Estimates for ideal, clean interfaces

V3B2(100) [P4/mbm]/BaSiN2(010) [Cmce] junction by surrogate r2SCAN+rVV10 (remark: this method failed a lab check: work of separation) → work of separation per unit area 0.78 J/m^2